Properties predicted by machine learning for known or invented materials:

Calculations on LuNi3 (space group Pm-3m) with ML-r2SCAN yield a ħω_p of 4.07 eV.